Estimates, from a fitted model

For each compound: ML-estimated energy gap [eV]; ML-estimated bulk modulus [GPa]; ML-estimated thermal conductivity [W/(m K)]
La$_3$CBr$_5$: 1.01 32 1.0
GaBr$_{0.27}$P$_{0.73}$ (F-43m, no. 216): 2.01 51 6.5
NaCuN: 1.07 53 5.0
GaMo4O8: 1.14 200 5.9
Ca$_{0.09}$Mg$_{0.91}$S (Fm-3m, no. 225): 4.98 73 4.4
GdMn0.4Zn0.6PO: 1.07 90 2.3
CuI1.7Br0.3: 1.51 17 0.9
AgAu$_{1.8}$Fe$_{0.2}$Se$_2$: 0.79 53 0.37
MgRuO3: 0.44 180 6.6
GdV$_{0.6}$Cl$_{2.4}$: 1.35 36 1.3
Rb$_{0.03}$K$_{0.97}$Cl: 8.35 18 4.6
Hg4TeO7: 2.28 100 2.1
La$_2$GeSe$_{4.7}$Te$_{0.3}$: 1.46 52 0.74
BeAl$_{1.6}$Fe$_{0.4}$O$_4$: 3.59 220 10
Ag$_2$Pb$_2$CoSe$_2$O$_2$ (I4/mmm, no. 139): 0.94 67 0.77
In2FeS3.79Se0.21: 1.38 55 2.1